Learned estimates of DFT results for known or invented materials:

a-MgO–Al2O3–Ta2O5–SiO2 (55.3 mol% MgO, 15.8 mol% Al2O3, 15.8 mol% Ta2O5, 13.2 mol% SiO2); an ML model of a learned potential; density ρ 4.58 g/cm3
a-Mg0.68Si0.32O1.03N0.2; an ML model of a learned potential; density ρ 2.83 g/cm3